Properties predicted by machine learning for possibly hypothetical materials (not first-principles results):

[ML-DFT-r2SCAN] FeGeB glass (atomic ratio Fe:Ge:B = 67:11:22) (remark: a learned potential made the glass): formation energy = 0.02 eV/atom
[ML-r²SCAN+rVV10] Ti–Hf–Sr–Ta–O glass (24.1 at.% Ti, 4.5 at.% Hf, 4.1 at.% Sr, 1.7 at.% Ta and 65.6 at.% O) (remark: a learned potential made the glass): formation energy = -3.39 eV/atom
[ML-DFT-r2SCAN] Zr2CoAl glass (remark: a learned potential made the glass): formation energy = -0.20 eV/atom
[ML-r²SCAN+rVV10] Si–La–O glass (24.3 at.% Si, 10.9 at.% La and 64.9 at.% O) (remark: a learned potential made the glass): formation energy = -3.25 eV/atom
[ML-r²SCAN+rVV10] Si–Al–O–N glass (33.8 at.% Si, 4.2 at.% Al, 38.5 at.% O and 23.6 at.% N) (remark: a learned potential made the glass): formation energy = -2.16 eV/atom
[ML-r²SCAN+rVV10] Hf–Si–Ta–O glass (18.6 at.% Hf, 9.4 at.% Si, 4.6 at.% Ta and 67.4 at.% O) (remark: a learned potential made the glass): formation energy = -3.37 eV/atom
[ML-DFT-r2SCAN] CuWTi glass (atomic ratio Cu:W:Ti = 48:46:6) (remark: a learned potential made the glass): formation energy = 0.34 eV/atom
[ML-r²SCAN+rVV10] GeBN glass (atomic ratio Ge:B:N = 13:70:17, ρ = 2.680 g/cm³) (remark: a learned potential made the glass): formation energy = -0.04 eV/atom
[ML-r²SCAN+rVV10] Ag3Sb3Te4 glass (remark: a learned potential made the glass): formation energy = 0.04 eV/atom
[ML-r²SCAN+rVV10] Sn–In–Zn–O glass (25.1 at.% Sn, 6.1 at.% In, 4.7 at.% Zn and 64.1 at.% O) (remark: a learned potential made the glass): formation energy = -1.73 eV/atom
[ML-r²SCAN+rVV10] SnSbSe glass (atomic ratio Sn:Sb:Se = 35:37:28) (remark: a learned potential made the glass): formation energy = -0.08 eV/atom
[ML-r²SCAN+rVV10] amorphous P31Se69 (remark: a learned potential made the glass): formation energy = 0.02 eV/atom
[ML-r²SCAN+rVV10] FeLaCO glass (atomic ratio Fe:La:C:O = 54:16:24:6, ρ = 2.613 g/cm³) (remark: a learned potential made the glass): formation energy = 0.02 eV/atom
[ML-r²SCAN+rVV10] amorphous Zn93Ti7 oxide (remark: a learned potential made the glass): formation energy = -1.70 eV/atom
[ML-r²SCAN+rVV10] YSbS glass (atomic ratio Y:Sb:S = 16:24:60) (remark: a learned potential made the glass): formation energy = -0.81 eV/atom
[ML-DFT-r2SCAN] CaTiMg glass (atomic ratio Ca:Ti:Mg = 63:28:9) (remark: a learned potential made the glass): formation energy = 0.19 eV/atom
[ML-r²SCAN+rVV10] Si–Al–B–O glass (28.2 at.% Si, 4.5 at.% Al, 1.7 at.% B and 65.6 at.% O) (remark: a learned potential made the glass): formation energy = -2.96 eV/atom
[ML-r²SCAN+rVV10] amorphous B56Si30N14 at 2.523 g/cm³ (remark: a learned potential made the glass): formation energy = 0.00 eV/atom
[ML-DFT-r2SCAN] amorphous Ta50Co50 (remark: a learned potential made the glass): formation energy = 0.04 eV/atom
[ML-r²SCAN+rVV10] amorphous Si39Ba36B25 oxide (remark: a learned potential made the glass): formation energy = -3.04 eV/atom
[ML-r²SCAN+rVV10] Al–Hf–La–O glass (23.5 at.% Al, 10.6 at.% Hf, 3.8 at.% La and 62.1 at.% O) (remark: a learned potential made the glass): formation energy = -3.44 eV/atom
[ML-r²SCAN+rVV10] ZrSiSe glass (atomic ratio Zr:Si:Se = 6:23:71) (remark: a learned potential made the glass): formation energy = -0.43 eV/atom
[ML-r²SCAN+rVV10] Hf–Si–La–Zr–O–N glass (22 at.% Hf, 6.8 at.% Si, 4.9 at.% La, 4.2 at.% Zr, 39.8 at.% O and 22.4 at.% N) (remark: a learned potential made the glass): formation energy = -2.85 eV/atom
[ML-r²SCAN+rVV10] In–Te–O glass (34.8 at.% In, 4.3 at.% Te and 60.9 at.% O) (remark: a learned potential made the glass): formation energy = -1.76 eV/atom